Predictions of a model fitted to DFT for real and hypothetical materials.

[ML-r²SCAN with HSE06 band edges] TaRu–silicon (110) interface (remark: this method failed a lab check): electron barrier = 0.56 eV
[ML-r²SCAN] Sc5CP2(210) surface (No. 55): work function = 3.28 eV
[ML-r²SCAN+D3] amorphous Al–As–Se–S (12 at.% Al, 54 at.% As, 15 at.% Se and 19 at.% S) (remark: a learned potential made the glass): formation energy = -0.24 eV/atom
[ML-r²SCAN] Cs3Ca2BiN3O3 (Pm) (remark: without LO-TO splitting): highest zone-center phonon = 1477 cm⁻¹
[ML-r²SCAN] amorphous Ge–Te–Se–S (43 at.% Ge, 19 at.% Te, 31 at.% Se and 7 at.% S) (remark: a learned potential made the glass): static dielectric constant = 18.4
[ML-HSE] cesium perbromate (No. 62) (remark: without LO-TO splitting): highest zone-center phonon = 956 cm⁻¹
[ML-r²SCAN+rVV10 with HSE06 band edges] hexagonal thulium (10-10)/monoclinic XeF3 (11-1) (remark: this method failed a lab check; 4f levels left out): electron barrier = 1.11 eV
[ML-r²SCAN] Sr2TiAs4Pd3Au3 (No. 99): bulk modulus = 98 GPa
[ML-r²SCAN] Y4Ga3As6Pt6Rh7(100) surface (No. 35): work function = 4.29 eV
[ML-r²SCAN] Zr5Sc2TiSn4O19 (C2/c): hole mass = 1.87 m_e
[ML-r²SCAN] amorphous Hf33Nb26Te23Al18 oxide (remark: a learned potential made the glass): static dielectric constant = 17.0
[an ML model of a dielectric-dependent hybrid+SOC] KTa0.25Nb0.75O3/SrZr0.75Hf0.25O3 heterojunction on BaHf0.25Ti0.75O3(001) (remark: this method failed a lab check): electron barrier from the first layer into the second = 2.58 eV
[ML-r²SCAN+rVV10 with HSE06 band edges] film of monoclinic Bi2Se3O10 (110) on cubic strontium sulfide (100): valence offset (film less substrate) = -2.09 eV
[ML-r²SCAN] Ni in Rh at 900 K: free energy of segregation to grain boundaries = -0.21 eV
[ML-r²SCAN+rVV10 with HSE06 band edges] platinum (001) on calcium titanate (100): electron barrier = 0.71 eV
[ML-r²SCAN] W5Ir6Ni2Zn2Eu4 (No. 164): estimated band gap = 0.00 eV